Approximate values from a learned model for materials that may not exist

Task: estimate the ML-HSE06 with spin–orbit coupling result for the interface of MgSTe (Te content 43.75%) with Al0.625Ga0.375As0.9375P0.0625, coherently strained to (110)-oriented Zn0.6875Cd0.3125Se.
Answer: estimated energy gap of the first layer 2.5 eV

Q: What does ML-HSE06 with spin–orbit coupling give for the interface of ZnCdSe (Zn content 12.5%) with InAlAs (In content 50%), coherently strained to (110)-oriented InAs?
A: The estimated energy gap of the first layer is 1.4 eV.

Task: estimate the ML-HSE06 with spin–orbit coupling result for the interface of GaAsP (P content 87.5%) with Al0.5Ga0.5As0.6875P0.3125, coherently strained to (001)-oriented GaAs.
Answer: estimated energy gap of the first layer 1.6 eV

Task: estimate the ML-HSE06 with spin–orbit coupling result for CdSe/In0.4375Al0.5625As on In0.875Al0.125As(001).
Answer: estimated energy gap of the first layer 1.3 eV

Task: estimate the ML-HSE06 with spin–orbit coupling result for In0.625Al0.25Ga0.125As/GaAs0.4375Sb0.5625 on InAs(001).
Answer: estimated energy gap of the first layer 0.6 eV

Task: estimate the ML-HSE06 with spin–orbit coupling result for MgS0.25Se0.625Te0.125/GaAs0.75Sb0.25 on InP(001).
Answer: estimated energy gap of the first layer 3.1 eV

Q: What does ML-HSE06 with spin–orbit coupling give for the interface of AlGaAs (Al content 93.75%) with AlAsP (P content 6.25%), coherently strained to (001)-oriented GaAs?
A: The estimated energy gap of the first layer is 2.0 eV.

Q: What does ML-HSE06 with spin–orbit coupling give for the interface of ZnCdS (Zn content 62.5%) with GaSb, coherently strained to (001)-oriented GaAs?
A: The estimated energy gap of the first layer is 2.6 eV.

Task: estimate the ML-HSE06 with spin–orbit coupling result for the interface of InGaAs (In content 37.5%) with AlGaAs (Al content 75%), coherently strained to (110)-oriented GaAs.
Answer: estimated energy gap of the first layer 0.8 eV

Q: What does ML-HSE06 with spin–orbit coupling give for the interface of GaSb with InGaP (In content 87.5%), coherently strained to (001)-oriented InP?
A: The estimated energy gap of the first layer is 0.6 eV.

Task: estimate the ML-HSE06 with spin–orbit coupling result for the interface of In0.125Ga0.875As0.8125P0.1875 with AlGaAs (Al content 93.75%), coherently strained to (110)-oriented GaAs.
Answer: estimated energy gap of the first layer 1.3 eV

Task: estimate the ML-HSE06 with spin–orbit coupling result for the interface of InGaAs (In content 87.5%) with In0.25Al0.75As0.8125Sb0.1875, coherently strained to (110)-oriented GaSb.
Answer: estimated energy gap of the first layer 0.22 eV

Q: What does ML-HSE06 with spin–orbit coupling give for the interface of In0.1875Ga0.8125As0.3125Sb0.6875 with In0.3125Al0.25Ga0.4375As0.4375Sb0.5625, coherently strained to (001)-oriented GaAs0.125Sb0.875?
A: The estimated energy gap of the first layer is 0.37 eV.

Q: What does ML-HSE06 with spin–orbit coupling give for the interface of SiGe (Ge content 56.25%) with SiSn (Sn content 3.125%), coherently strained to (110)-oriented Si?
A: The estimated energy gap of the first layer is 0.6 eV.

Q: What does ML-HSE06 with spin–orbit coupling give for AlAs0.875P0.125/Hg0.5625Cd0.4375S on GaSb(001)?
A: The estimated energy gap of the first layer is 1.1 eV.

Task: estimate the ML-HSE06 with spin–orbit coupling result for the interface of CdTe with AlSb, coherently strained to (001)-oriented CdTe.
Answer: estimated energy gap of the first layer 1.2 eV